Estimates, from a fitted model

For each compound: ML-estimated refractive index; ML-estimated energy gap [eV]; ML-estimated T_m [K]
CdSnB3P5 3.32, 1.6, 1399
AgBr6Cs2Lu [Fm-3m, No. 225] 1.82, 4.4, 989
CoSnO3 2.10, 2.3, 1900
K2Ta2CdTe7 3.18, 0.69, 1009
LiCo2FeO3F2 [R32, No. 155] 2.04, 2.2, 1329
Ta2CuO6 2.27, 2.6, 2016
Na3LaCoBr3O12 1.73, 3.0, 871
Ba9Zn3Fe2Ge6O26 1.85, 2.9, 1692
NaV0.02Cr0.98Si2O6 1.77, 3.4, 1792
HgMo0.25O4Te0.75 2.18, 2.9, 1026
Li3Al3Ni5Br22 1.88, 3.0, 691
CsScTiO4 1.88, 4.2, 1670
Cs8Mn2S3N2O12 1.67, 3.7, 910
K6S2ClO8F 1.47, 6.8, 1024
Ni0.3Mg0.7H2 2.36, 1.9, 929
Zr0.84Y0.16O1.9 2.16, 4.9, 2325
CaI3Rb 1.82, 5.0, 845
Na0.75K0.25ZnCO4H 1.59, 5.0, 930
CrErHO5 [P21/c, No. 14] 2.04, 2.5, 1121
KTb5PbO9 2.06, 3.6, 2007
TlFeO2 2.44, 2.2, 1307
NiH2S0.02O1.98 1.77, 3.5, 996
Ag5NCl2 2.39, 1.5, 812
Ba3Y2Zn5O11 [F-43m, No. 216] 1.96, 3.8, 1917